Machine-learning estimates, not calculations

{"compound": "corundum (Al2O3)", "system": "boron at the aluminum position adjacent to nitrogen at the oxygen position (BAl–NO)", "method": "ML-estimated DFT-HSE06", "E_bind for B_Al[0] + N_O[0] ⇌ (B_Al-N_O)[0] (positive means attraction) [eV]": 0.65}
{"compound": "monoclinic HfO2", "space_group": "No. 14", "system": "barium at the hafnium position adjacent to nitrogen in an interstitial position (Ba_Hf–N_i)", "method": "ML-DFT-HSE06", "E_bind for Ba_Hf[−] + N_i[2+] ⇌ (Ba_Hf-N_i)[+] (positive means attraction) [eV]": 1.99}